Output of a DFT surrogate for known or invented materials (not calculations)

formula & space group & method & remark & result \\
\hline
SnNiAl2 & Cmcm & ML-DFT (r2SCAN) & - & ρ(300 K) 12.2 μΩ-cm \\
LaCuOS & P4/nmm & ML-DFT (r2SCAN) & without LO-TO splitting & top zone-centre optical mode 474 cm-1 \\
largely disordered MoTl deposited on a-Al$_{2}$O$_{3}$ & - & ML-DFT (r2SCAN) & a learned potential made the glass & rigid work of separation 0.71 J/m² \\
calcium molybdate (001) (I4$_{1}$/a) grown on SrCaSn (100) (Pnma) & - & ML-r2SCAN+rVV10 with HSE06 band edges & - & barrier height for holes going from CaMoO$_{4}$ to SrCaSn -4.70 eV \\